Note: every value here is a machine-learned estimate of the named method's result; none was calculated or measured. Some random noise has been added.

With estimated r2SCAN+rVV10, the relaxed separation energy per unit area for the V(110)/lithium niobate-type LiTaO3(10-10) stack with N at an areal density of 6.4 nm^-2 between the layers (remark: this method failed a lab check: a work of adhesion's change between two substrates) is about 1.5 J/m².
The value we adopt for the estimated r2SCAN+rVV10 work of separation of a layer of Nb(110) on a substrate of Ti2N(111) (anti-rutile structure) with an amount of S equivalent to 1.06 ML sandwiched between them (remark: this method has passed no lab check, and failed one on pairs that react) is 2.1 J/m².
Method: estimated r2SCAN+rVV10; property: work of separation after relaxation; structure: the Cr(110)-on-Pd2Si(11-21) (Fe2P structure) interface carrying B at a dose of 8.5e14 cm^-2 (remark: this method has passed no lab check, and failed one on pairs that react); value: about 3.0 J/m2.
This section concerns Y2SiO5(-111) (X2 oxyorthosilicate structure) coated with Pd(001), with 1/3 ML of C at the boundary (remark: this method failed a lab check: a work of adhesion's change between two substrates), whose relaxed separation energy per unit area in estimated r2SCAN+rVV10 is about 1.19 J/m².
Turning to the Cr(110)-on-NaCl(001) (rock salt structure) interface carrying F impurities at 6.5e14 cm⁻² (remark: this method failed a lab check: a work of adhesion's change between two substrates), the estimated r2SCAN+rVV10 work of adhesion (energy per area to part the interface into relaxed surfaces, leaving the impurity where the energy is lower) amounts to 0.5 J/m².
Turning to the Ir(111)/TaN(001) (rock salt structure) junction incorporating F impurities at 7.3e14 cm⁻² (remark: this method has passed no lab check, and failed one on pairs that react), the estimated r2SCAN+rVV10 relaxed separation work (lower of the values for leaving the impurity on the film or on the substrate) amounts to about 1.31 J/m2.
Result for an overlayer of Pt(001) on orthorhombic perovskite-type NaTaO3(120) with 6.2 atoms of H per square nanometre at the buried interface (remark: this method failed a lab check: a work of adhesion's change between two substrates), estimated r2SCAN+rVV10 level, work of adhesion (energy per area to part the interface into relaxed surfaces, leaving the impurity where the energy is lower): 0.75 J/m².
As for the Cu(111)/TaN(11-20) (ε-TaN structure) boundary decorated with S at 7.7 atoms per nm² (remark: this method has passed no lab check, and failed one on pairs that react), the relaxed interfacial work of separation with estimated r2SCAN+rVV10 comes out at 0.23 J/m².
[estimated r2SCAN] The work of adhesion (energy per area to part the interface into relaxed surfaces, leaving the impurity where the energy is lower) for a layer of NiAl(110) on a substrate of CoSi2(111) (fluorite structure) with 10.2 atoms of O per square nanometre sandwiched between them (remark: not checked against measurements) is about 0.3 J/m².
